Surrogate-model predictions

The carbon-oxygen pair (C_O–O_i) in monoclinic gallium(III) oxide was studied in surrogate HSE06 hybrid DFT, where its binding energy of the complex (energy cost of separating the pair) for C_O^{+2} + O_i^{0} ⇌ (C_O–O_i)^{+2} equals 3.58 eV.
Within ML-HSE06 hybrid DFT, the boron-magnesium pair (BHf–MgHf) in ordered Hf0.5Zr0.5O2 (Pc, #7) (ordered arrangement of the alloy atoms) (remark: shallow levels aren't counted) is found to have an E(-1/0) - E_VBM of 1.27 eV.